Estimates for ideal, clean interfaces

Task: estimate the surrogate r2SCAN+rVV10 result for cubic YZn(111)/fcc Rh(100).
Answer: interfacial work of separation 4.39 J/m²

Q: What does surrogate r2SCAN+rVV10 give for Imm2 Cu2GeTe3(121) on P6/mmm SrAg5(0001)?
A: The interfacial work of separation is 1.41 J/m².

Q: What does surrogate r2SCAN+rVV10 give for cubic HfN(100)/tetragonal NbP(101)?
A: The interfacial work of separation is 2.81 J/m².

Task: estimate the surrogate r2SCAN+rVV10 result for tetragonal TiH2(101)/cubic PbSe(100) (remark: this method failed a lab check: work of separation).
Answer: interfacial work of separation 0.69 J/m²